Machine-learning estimates, not calculations

With estimated r2SCAN+rVV10, we obtain for Pm-3m NiAl(110) on a C2/m ZnV2O6(201) substrate (remark: this method failed a lab check: work of separation) a work per unit area to separate the interface into two free surfaces of 1.44 J/m2.
Calculations on the bismite-type Bi2O3(−101)/Al(111) interface with estimated r2SCAN+rVV10 (remark: this method failed a lab check: a work of adhesion's change between two substrates) yield a reversible work per unit area to separate the interface into two free surfaces of 1.15 J/m2.